# Predictions of a model fitted to DFT

We ran ML-r²SCAN on Ti2NbZn3Pt2 (space group C2) and found that its intrinsic resistivity at 300 K is 54 μΩ·cm.
When Y3TiIr (space group Pm-3m) is calculated with ML-r²SCAN, the intrinsic resistivity at 300 K is 134 μΩ·cm.
We ran ML-r²SCAN on Y45CoSi30 (space group F-43m) and found that its intrinsic resistivity at 300 K is 173 μΩ·cm.
We ran ML-r²SCAN on CaCuPt (space group P6_3mc) and found that its intrinsic resistivity at 300 K is 11 μΩ·cm.
We ran ML-r²SCAN on MgScSi4 (space group Immm) and found that its intrinsic resistivity at 300 K is 17 μΩ·cm.
When Ca4Zn3Si (space group Pmm2) is calculated with ML-r²SCAN, the intrinsic resistivity at 300 K is 46 μΩ·cm.
When Ni18Sb6Mo5As4 (space group P-31m) is calculated with ML-r²SCAN, the intrinsic resistivity at 300 K is 75 μΩ·cm.
We ran ML-r²SCAN on Ir2Zn3Al8 (space group Cmmm) and found that its intrinsic resistivity at 300 K is 18 μΩ·cm.
When CdInSiRh2 (space group P4/mmm) is calculated with ML-GGA-PBEsol, the intrinsic resistivity at 300 K is 17 μΩ·cm.
We ran ML-r²SCAN on Ba2ScAl8Ni2 (space group Cmmm) and found that its intrinsic resistivity at 300 K is 33 μΩ·cm.
When Ta3MoC4 (space group Cmmm) is calculated with ML-r²SCAN, the intrinsic resistivity at 300 K is 34 μΩ·cm.
When Y3Se2S (space group P-3m1) is calculated with ML-r²SCAN, the intrinsic resistivity at 300 K is 43 μΩ·cm.
When Sc2FeNiGa4 (space group Amm2) is calculated with ML-r²SCAN, the intrinsic resistivity at 300 K is 52 μΩ·cm.
When PrNiZnIn3 (space group P-6m2) is calculated with ML-r²SCAN, the intrinsic resistivity at 300 K is 28 μΩ·cm.
When Zr6In15Ga12B3Te2 (space group I4/m) is calculated with ML-r²SCAN, the intrinsic resistivity at 300 K is 49 μΩ·cm.
When Ta3Ni2Pd (space group Fd-3m) is calculated with ML-r²SCAN, the intrinsic resistivity at 300 K is 153 μΩ·cm.
When RhPdAs4 (space group P2_1/c) is calculated with ML-r²SCAN, the intrinsic resistivity at 300 K is 59 μΩ·cm.
We ran ML-r²SCAN on Mn2Pd5Sn (space group Cmmm) and found that its intrinsic resistivity at 300 K is 15 μΩ·cm.
We ran ML-GGA-PBEsol on CaPt2BiB (space group P4mm) and found that its intrinsic resistivity at 300 K is 23 μΩ·cm.
When Ag2Ni2Sn (space group Immm) is calculated with ML-r²SCAN, the intrinsic resistivity at 300 K is 9 μΩ·cm.
When Ca2ZnGe3 (space group Pnn2) is calculated with ML-r²SCAN, the intrinsic resistivity at 300 K is 53 μΩ·cm.
We ran ML-r²SCAN on ErPdZn (space group P-62m) and found that its intrinsic resistivity at 300 K is 48 μΩ·cm.
When Au2PdAl (space group P4/mmm) is calculated with ML-r²SCAN, the intrinsic resistivity at 300 K is 12 μΩ·cm.
We ran ML-r²SCAN on YPdAgAu (space group F-43m) and found that its intrinsic resistivity at 300 K is 11 μΩ·cm.